# Learned estimates of DFT results for real and hypothetical materials (not calculations)

1. In0.25Ga0.75As0.25Sb0.75–InAs0.3125P0.4375Sb0.25 heterointerface grown on GaSb(001): ML-HSE06 + spin-orbit coupling (remark: this method failed a lab check) hole barrier from the first layer into the second 0.4 eV
2. Al0.25Ga0.75As0.75Sb0.25–InP heterointerface grown on GaAs0.375Sb0.625(001): ML-HSE06 + spin-orbit coupling (remark: this method failed a lab check) hole barrier from the first layer into the second 0.6 eV
3. ZnS1−xTex (x = 0.375)–GaAs1−xPx (x = 0.1875) heterointerface grown on In0.25Ga0.75As(001): ML-HSE06 + spin-orbit coupling (remark: this method failed a lab check) hole barrier from the first layer into the second -0.5 eV
4. InxGa1−xAs (x = 0.3125)–In0.5625Al0.375Ga0.0625P heterointerface grown on GaAs(001): ML-HSE06 + spin-orbit coupling (remark: this method failed a lab check) hole barrier from the first layer into the second 0.8 eV
5. Ge/In0.375Ga0.625As0.25P0.75 on Si0.75Ge0.25(001): ML-HSE06 + spin-orbit coupling (remark: this method failed a lab check) hole barrier from the first layer into the second 0.8 eV
6. InxGa1−xP (x = 0.25)–In0.375Ga0.625As0.5625P0.4375 heterointerface grown on GaAs(001): ML-HSE06 + spin-orbit coupling (remark: this method failed a lab check) hole barrier from the first layer into the second -0.3 eV
7. InxAl1−xN (x = 0.125)–In0.125Al0.5Ga0.375N heterointerface grown on AlN(0001): ML-HSE06 + spin-orbit coupling (remark: this method failed a lab check) hole barrier from the first layer into the second -0.3 eV
8. AlAs0.4375Sb0.5625/InAs0.125P0.875 on In0.125Al0.875Sb(001): ML-HSE06 + spin-orbit coupling (remark: this method failed a lab check) hole barrier from the first layer into the second 0.2 eV
9. InxGa1−xAs (x = 0.8125)–In0.875Al0.0625Ga0.0625Sb heterointerface grown on InP0.4375Sb0.5625(001): ML-HSE06 + spin-orbit coupling (remark: this method failed a lab check) hole barrier from the first layer into the second -0.5 eV
10. Al0.875Ga0.125As/In0.125Al0.875P0.75Sb0.25 on GaAs(110): ML-HSE06 + spin-orbit coupling (remark: this method failed a lab check) hole barrier from the first layer into the second -0.2 eV
11. InAs0.4375P0.5625/In0.875Ga0.125P on InAs0.25P0.75(110): ML-HSE06 + spin-orbit coupling (remark: this method failed a lab check) hole barrier from the first layer into the second 0.2 eV
12. ZnxMg1−xTe (x = 0.3125)–In0.0625Ga0.9375As0.3125Sb0.6875 heterointerface grown on MgTe(001): ML-HSE06 + spin-orbit coupling (remark: this method failed a lab check) hole barrier from the first layer into the second -1.2 eV